Surrogate-model predictions

## m-zirconia, sulfur substitutional on oxygen neighboring an interstitial hydrogen atom
surrogate DFT-HSE06 results
complex binding energy (neutral defects, > 0 is attractive): 0.34 eV

## β-Si3N4 (space group P63/m), Ga on N's site next to a vacancy of N
estimated DFT-HSE06 results
remark: shallow levels aren't counted
transition level ε(2-/3-) measured from the VBM: 5.2 eV